Estimated by a model fitted to DFT

| formula | theory | remark | work of separation per unit area [J/m2] |
|---|---|---|---|
| I4/mcm Fe2B(101) on Pm-3m Ti3InN(100) | ML-estimated r²SCAN+rVV10 | - | 3.96 |
| Fd-3m ZrMo2(111) on Fm-3m KH(100) | ML-estimated r²SCAN+rVV10 | this method failed a lab check: work of separation | 1.18 |